{"compound": "PbSn(PO4)2 (0 1 0) surface", "space_group": "P2_1/c", "method": "ML-r2SCAN meta-GGA", "surface energy [J m⁻²]": 0.67}
{"compound": "Ba4Ga2Te2Se5", "space_group": "Fm-3", "system": "neutral Se vacancy, Se-rich", "method": "ML-r2SCAN meta-GGA", "ΔEf [eV]": 2.87}
{"compound": "amorphous Ge17Si21Te40Se22 (at.%)", "method": "ML-r²SCAN+rVV10", "remark": "a learned potential made the glass", "mass density (ρ) [g cm⁻³]": 4.37}
{"compound": "KCuHfSeS2", "space_group": "Cmcm", "system": "neutral K vacancy (V(K)), K-rich", "method": "ML-r2SCAN meta-GGA", "ΔEf [eV]": 2.56}
{"compound": "Fe2Co2Ni7Te4Rh", "space_group": "Imma", "system": "(001) surface", "method": "ML-r2SCAN meta-GGA", "WF [eV]": 4.27}
{"compound": "C13H9N4S3", "space_group": "P-1", "method": "ML-r2SCAN meta-GGA", "shear modulus [GPa]": 5.2}
{"compound": "Zr2Ni2Se3S (0001) surface", "space_group": "R-3", "method": "ML-r2SCAN meta-GGA", "WF [eV]": 4.97}
{"compound": "Au2GaO3", "space_group": "Fdd2", "method": "ML-r2SCAN meta-GGA", "bulk modulus K [GPa]": 109}
{"compound": "CaGa2O4", "space_group": "Fd-3m", "system": "Ca migration by the vacancy mechanism, charge: 2, path: the easiest", "method": "ML-HSE06 on a learned potential's paths", "migration barrier [eV]": 0.60}
{"compound": "trigonal GeO2 (10-11) covered by orthorhombic YGe3 (010), fit 2", "method": "ML-r²SCAN+rVV10", "remark": "this method failed a lab check", "work of separation [J m⁻²]": 2.84}
{"compound": "Ni2HfO5", "space_group": "Pc", "method": "ML-r2SCAN meta-GGA", "predicted energy gap [eV]": 0.14}
{"compound": "GaN channel with an Y0.9P0.1O1.6 dielectric", "method": "ML-r²SCAN with hybrid band edges", "remark": "a learned potential made the glass; this method failed a lab check", "conduction band offset (insulator relative to the semiconductor) [eV]": 1.83}
{"compound": "Ag2SnSe2S", "space_group": "Cmc2_1", "system": "H interstitial (H(i)), in the growth that favours it most", "method": "ML-r²SCAN+rVV10 with HSE06 band edges", "remark": "further charges may be stable", "E_form (EF at midgap) [eV]": 1.01}
{"compound": "PtGeSe", "space_group": "P213", "system": "(100) surface, from the bulk band edges", "method": "ML-r²SCAN+rVV10", "valence band maximum below the vacuum level [eV]": 5.54}
{"compound": "P63/mmc TiSe(10-10) on Pm-3m LuMg(100)", "method": "ML-r²SCAN+rVV10", "remark": "this method failed a lab check", "work of separation [J m⁻²]": 2.10}
{"compound": "amorphous Fe73Ta10B17 (at.%)", "method": "ML-r2SCAN meta-GGA", "remark": "a learned potential made the glass; the modulus is about 15% above a fully relaxed glass's", "E [GPa]": 168}